Rough figures, taken from calculations and perturbed at random

| formula | case | method | energy of the -1/-2 transition above the valence band top [eV] |
|---|---|---|---|
| monoclinic HfO2 | C on the O sublattice paired with the La-on-Hf substitution at nearest-neighbour distance | approximate HSE06 | 3.28 |